# ML estimates for possibly hypothetical materials (not calculations)

LaAl0.75Sc0.25O3/LaAl0.75In0.25O3 on KTaO3(001) by an ML model of a dielectric-dependent hybrid with spin–orbit coupling (remark: this method failed a lab check) => hole barrier from the first layer into the second 0.04 eV
interface of β-Al₀.₂₅In₀.₅Ga₁.₂₅O₃ with β-Al₀.₅In₀.₅GaO₃ on β-In₀.₅Ga₁.₅O₃(001) by an ML model of a dielectric-dependent hybrid with spin–orbit coupling (remark: this method failed a lab check) => hole barrier from the first layer into the second -0.04 eV
interface of Sr₀.₅Ca₀.₅ZrO₃ with Sr₀.₅Pb₀.₅Zr₀.₅Ti₀.₅O₃ on Sr₀.₅Pb₀.₅TiO₃(001) by an ML model of a dielectric-dependent hybrid with spin–orbit coupling (remark: this method failed a lab check) => hole barrier from the first layer into the second -1.41 eV
interface of Ca₀.₅Pb₀.₅TiO₃ with K₀.₅Na₀.₅NbO₃ on Ca₀.₅Pb₀.₅Zr₀.₅Ge₀.₅O₃(001) by an ML model of a dielectric-dependent hybrid with spin–orbit coupling (remark: this method failed a lab check) => hole barrier from the first layer into the second 1.16 eV
interface of β-Al₀.₇₅In₀.₂₅GaO₃ with β-Al₀.₇₅Ga₁.₂₅O₃ on β-Al₀.₅Ga₁.₅O₃(001) by an ML model of a dielectric-dependent hybrid with spin–orbit coupling (remark: this method failed a lab check) => hole barrier from the first layer into the second 0.05 eV
β-Al0.5In0.5GaO3/β-Al1.5Ga0.5O3 on β-Al1.5In0.5O3(010) by an ML model of a dielectric-dependent hybrid with spin–orbit coupling (remark: this method failed a lab check) => hole barrier from the first layer into the second 0.39 eV
interface of PbHfO₃ with SrTi₀.₂₅Ge₀.₇₅O₃ on LaInO₃(001) by an ML model of a dielectric-dependent hybrid with spin–orbit coupling (remark: this method failed a lab check) => hole barrier from the first layer into the second 0.47 eV
AgNbO3/KNbO3 on SrSnO3(001) by an ML model of a dielectric-dependent hybrid with spin–orbit coupling (remark: this method failed a lab check) => hole barrier from the first layer into the second 0.56 eV
interface of β-LuY₀.₅Bi₀.₅O₃ with β-Al₀.₂₅Ga₁.₇₅O₃ on β-Ga₂O₃(010) by an ML model of a dielectric-dependent hybrid with spin–orbit coupling (remark: this method failed a lab check) => hole barrier from the first layer into the second 1.21 eV
interface of YScO₃ with Ba₀.₅Pb₀.₅SnO₃ on KTaO₃(001) by an ML model of a dielectric-dependent hybrid with spin–orbit coupling (remark: this method failed a lab check) => hole barrier from the first layer into the second -0.08 eV
interface of NaNbO₃ with SrHf₀.₂₅Sn₀.₇₅O₃ on K₀.₅Na₀.₅TaO₃(001) by an ML model of a dielectric-dependent hybrid with spin–orbit coupling (remark: this method failed a lab check) => hole barrier from the first layer into the second 0.64 eV
LaScO3/Ba0.5Pb0.5ZrO3 on SrHf0.75Ti0.25O3(001) by an ML model of a dielectric-dependent hybrid with spin–orbit coupling (remark: this method failed a lab check) => hole barrier from the first layer into the second -0.57 eV
interface of β-Al₁.₂₅In₀.₅Ga₀.₂₅O₃ with β-Al₀.₇₅Ga₁.₂₅O₃ on β-Al₀.₂₅In₀.₂₅Ga₁.₅O₃(010) by an ML model of a dielectric-dependent hybrid with spin–orbit coupling (remark: this method failed a lab check) => hole barrier from the first layer into the second -0.19 eV
interface of Sr₀.₅Pb₀.₅HfO₃ with BiGa₀.₅Lu₀.₅O₃ on BaHf₀.₇₅Ge₀.₂₅O₃(001) by an ML model of a dielectric-dependent hybrid with spin–orbit coupling (remark: this method failed a lab check) => hole barrier from the first layer into the second -0.03 eV
interface of BaTiO₃ with K₀.₅Ag₀.₅Ta₀.₅Nb₀.₅O₃ on Sr₀.₅Pb₀.₅Sn₀.₇₅Ti₀.₂₅O₃(001) by an ML model of a dielectric-dependent hybrid with spin–orbit coupling (remark: this method failed a lab check) => hole barrier from the first layer into the second 0.01 eV
interface of Ca₀.₅Pb₀.₅GeO₃ with LaAl₀.₅Ga₀.₅O₃ on SrTiO₃(001) by an ML model of a dielectric-dependent hybrid with spin–orbit coupling (remark: this method failed a lab check) => hole barrier from the first layer into the second 0.91 eV